Source of all values: a machine-learned model estimating the named method's output, not calculations or measurements. Some random noise has been added.

Method: ML-HSE06; property: E<sub>b</sub> (neutral defects, positive = bound); structure: the Zr–Co complex (Zr<sub>Si</sub>–Co<sub>i</sub>) in diamond cubic Si (Fd-3m); value: 1.66 eV.
The ML-HSE06 functional places the interstitial binding energy (relative to the existing neutral cluster and a distant neutral interstitial, positive if bound) for an extra Cr atom between lattice sites attached to a cluster of three Zn substituted next to a vacancy in diamond cubic Si (Fd-3m) at about 1.9 eV.
[ML-HSE06] The neutral-interstitial binding energy for the defect in diamond cubic Si (Fd$\bar{3}$m, No. 227) made by adding F at an interstitial site to a dopant-vacancy complex of composition Be2V is 2.89 eV.
For reference, the ML-HSE06 pairing energy (neutral defects, isolated defects minus complex) for a tungsten interstitial defect neighboring a tantalum interstitial defect (W_i–Ta_i) in zinc-blende Si0.5Ge0.5 (an ordered alloy) is 0.5 eV.
ML-HSE06 predicts the interstitial trapping energy for a cluster of three In substituted next to a vacancy in diamond cubic Si (Fd-3m) with a single H interstitial attached (remark: all defects neutral) to be 2.55 eV.
With ML-HSE06, the binding energy (positive if they attract) (between neutral defects) for an interstitial vanadium atom complexed with an interstitial C atom in α-germanium is 2.60 eV.
The ML-HSE06 binding energy (positive if they attract) (between neutral defects) for the bromine-sulfur pair (Br_Ge–S_i) in zinc-blende Si0.5Ge0.5 (ordered mixed crystal) is 2.3 eV.
ML-HSE06 predicts the association energy for neutral pair from neutral constituents (positive = bound) for the (Nb_i + F_Si) complex in diamond cubic elemental silicon (Fd-3m) to be about 2.72 eV.
[ML-HSE06] The pairing energy (neutral pair from neutral constituents, positive if bound) for interstitial Mn next to interstitial Zr in diamond-cubic Ge (Fd-3m) is 1.8 eV.
